Estimates, from a fitted model

For each compound: ML-estimated refractive index; ML-estimated highest phonon frequency ω_max [cm⁻¹]; ML-estimated linear coefficient of thermal expansion [10⁻⁶/K]
Eu0.96Ca0.04O is 2.13, 248, 15.6
Mn₀.₉₈Fe₀.₀₁Sn₀.₉₇Sc₀.₀₁₂Eu₀.₀₂₈B₂O₆ is 1.84, 1260, 6.9
Cs₂Ba₆Ge₄S₃O₂₂ is 1.69, 1067, 15.4
Cs2NiCl4 is 1.60, 340, 33.0
Tl₂Cd₂Se₃O₁₂ is 1.83, 858, 19.5
CsAlSe₂ is 1.99, 411, 25.8
K₃Y(BiO₃)₂ is 2.00, 579, 16.8
LaDyO₃ is 2.07, 600, 9.3
NaHgBr3(H2O)2 is 1.76, 2402, 31.5
La₃Y₅O₁₂ is 1.96, 596, 9.7
As₂Os₃SO₂F₁₂ is 1.76, 887, 20.4
K2Mg(PbO3)2 is 2.04, 618, 15.4